{"formula": "trigonal Ca2Ga2Se5", "sg": "P-3m1", "xc": "ML-r²SCAN+rVV10", "G [GPa]": 20}